crystal & symmetry & case & theory & percentage of lattice thermal conductivity from wave-like tunnelling \\
\hline
CsGdSe$_4$ & P4/nbm & temperature: 300 K & ML-r2SCAN+rVV10 & 7.2 \\